A fitted model's guesses for materials that may not exist (not simulated directly)

Calculations on W3Ni on amorphous HfO2 with ML-r²SCAN (remark: a learned potential made the glass; this method failed a lab check) yield a WF_eff of 3.97 eV.
With ML-r²SCAN, we obtain for a-Al₂O₃ with a crystalline Rh₃MoN₄ metal gate (remark: a learned potential made the glass; this method failed a lab check) a WF_eff of 4.32 eV.
Calculations on a-Al₂O₃ with a crystalline Ag₃Ni metal gate with ML-r²SCAN (remark: a learned potential made the glass; this method failed a lab check) yield a WF_eff of 4.48 eV.
With ML-r²SCAN, we obtain for a-Al₂O₃ with an Al₃La metal gate (remark: a learned potential made the glass; this method failed a lab check) a WF_eff of 3.48 eV.
With ML-r²SCAN, we obtain for a-HfO₂ with a crystalline TiZrC₂ metal gate (remark: a learned potential made the glass; this method failed a lab check) a WF_eff of 4.69 eV.
With ML-r²SCAN, we obtain for a-HfO₂ with a Tl₃Ti metal gate (remark: a learned potential made the glass; this method failed a lab check) a WF_eff of 3.65 eV.
With ML-r²SCAN, we obtain for Pb3Ba on amorphous ZrO2 with 7 O/nm² between them (remark: a learned potential made the glass; this method failed a lab check) a WF_eff of 4.36 eV.
With ML-r²SCAN, we obtain for a-Al₂O₃ with a crystalline NiRh metal gate (remark: a learned potential made the glass; this method failed a lab check) a WF_eff of 4.98 eV.
Calculations on a-SiO₂ with a crystalline NbZrN₂ metal gate with ML-r²SCAN (remark: a learned potential made the glass; this method failed a lab check) yield a WF_eff of 3.89 eV.
Calculations on a-Al₂O₃ with a TiRh metal gate with ML-r²SCAN (remark: a learned potential made the glass; this method failed a lab check) yield a WF_eff of 4.01 eV.
Calculations on crystalline VN on amorphous HfO2 with 2 O/nm² between them with ML-r²SCAN (remark: a learned potential made the glass; this method failed a lab check) yield a WF_eff of 4.76 eV.
With ML-r²SCAN, we obtain for a-HfSiO₄ with a crystalline RhTa metal gate, with 2 O/nm² at the interface (remark: a learned potential made the glass; this method failed a lab check) a WF_eff of 4.54 eV.
Calculations on a-HfO₂ with a MnTl metal gate with ML-r²SCAN (remark: a learned potential made the glass; this method failed a lab check) yield a WF_eff of 3.99 eV.
With ML-r²SCAN, we obtain for crystalline ZrC on amorphous HfSiO4 (remark: a learned potential made the glass; this method failed a lab check) a WF_eff of 4.57 eV.
Calculations on a-Al₂O₃ with a crystalline MoScN₂ metal gate, with 7 O/nm² at the interface with ML-r²SCAN (remark: a learned potential made the glass; this method failed a lab check) yield a WF_eff of 5.15 eV.
Calculations on a-ZrO₂ with a crystalline IrMg metal gate, with 7 O/nm² at the interface with ML-r²SCAN (remark: a learned potential made the glass; this method failed a lab check) yield a WF_eff of 4.26 eV.
Calculations on a-HfO₂ with a crystalline AgIr metal gate with ML-r²SCAN (remark: a learned potential made the glass; this method failed a lab check) yield a WF_eff of 4.64 eV.
With ML-r²SCAN, we obtain for a-SiO₂ with a FeRu metal gate (remark: a learned potential made the glass; this method failed a lab check) a WF_eff of 4.38 eV.
Calculations on a-Al₂O₃ with a crystalline Ta₃WN₄ metal gate with ML-r²SCAN (remark: a learned potential made the glass; this method failed a lab check) yield a WF_eff of 5.01 eV.
Calculations on Tl3Rh on amorphous ZrO2 with ML-r²SCAN (remark: a learned potential made the glass; this method failed a lab check) yield a WF_eff of 3.93 eV.
With ML-r²SCAN, we obtain for a-Al₂O₃ with a crystalline Mo₃WC₄ metal gate, with 7 O/nm² at the interface (remark: a learned potential made the glass; this method failed a lab check) a WF_eff of 4.93 eV.
Calculations on a-Al₂O₃ with a Pt₃Rh metal gate with ML-r²SCAN (remark: a learned potential made the glass; this method failed a lab check) yield a WF_eff of 5.27 eV.
Calculations on a-Al₂O₃ with a crystalline Zr₃HfN₄ metal gate with ML-r²SCAN (remark: a learned potential made the glass; this method failed a lab check) yield a WF_eff of 4.02 eV.
Calculations on a-ZrO₂ with a Ni₃Zr metal gate with ML-r²SCAN (remark: a learned potential made the glass; this method failed a lab check) yield a WF_eff of 4.00 eV.